| Crystal | Symmetry | System | Functional | Remark | Result |
|---|---|---|---|---|---|
| monoclinic Hf3 Rb4 S14 | C2/c | point defect v_S^{0}, S-rich | ML-r2SCAN+rVV10 | - | defect formation enthalpy ΔH_f 0.42 eV |
| InAs0.5P0.5/In0.125Al0.75Ga0.125As0.625Sb0.375 on InP(001) | - | - | ML-HSE06+SOC | this method failed a lab check | conduction band discontinuity ΔE_c (positive if higher in In0.125Al0.75Ga0.125As0.625Sb0.375) 0.92 eV |
| interface between MoB and ZnTe(110) | - | - | ML-r²SCAN | - | γ_int 1.93 J m-2 |
| tetragonal Ba1 S3 Zn2 | P41212 | point defect v_S, in the growth that favours it most | ML-r2SCAN with HSE06 band edges | further charges may be stable | defect formation energy E^f for a mid-gap Fermi level 1.42 eV |